formula; space group; theory; refractive index at 589 nm
Rb₂CrF₅; C2/m; ML-r2SCAN+U shifted to the HSE06 gap; 1.5
GdCrF₆; C2; ML-r2SCAN+U+rVV10 shifted to the HSE06 gap; 1.5
yttrium oxyselenide (Y₂O₂Se); P-3m1; ML-r2SCAN shifted to the HSE06 gap; 2.3
RbBC₄O₈; Cm; ML-r2SCAN shifted to the HSE06 gap; 1.6
MgTa2O6; Pnma; ML-r2SCAN shifted to the HSE06 gap; 2.1
CsBaCaCu₂AsI₄; P-1; ML-r2SCAN+rVV10 shifted to the HSE06 gap; 2.5
Ce(ON₂)Br; P-1; ML-r2SCAN shifted to the HSE06 gap; 1.9
C₂H₇WO₈As; P2₁/c; ML-r2SCAN+U+rVV10 shifted to the HSE06 gap; 1.8
O17H19N; P-1; ML-r2SCAN+rVV10 shifted to the HSE06 gap; 1.5
Ca₃Sc₄U₂Hg₃P₁₂; P-1; ML-r2SCAN shifted to the HSE06 gap; 4.3
BaNbIrO6; P-31c; ML-r2SCAN shifted to the HSE06 gap; 2.2
FrAl2PbF9; R3c; ML-r2SCAN shifted to the HSE06 gap; 1.6
NdV₂SbO₉; C2/c; ML-r2SCAN shifted to the HSE06 gap; 2.0
TlCeCl₅; C2/c; ML-r2SCAN+rVV10 shifted to the HSE06 gap; 2.2
K₄Eu₂CuP₆O₂₀; P-1; ML-r2SCAN shifted to the HSE06 gap; 1.6
As₉H₃₉C₂₃N₂O₃; P2₁/m; ML-r2SCAN+rVV10 shifted to the HSE06 gap; 1.9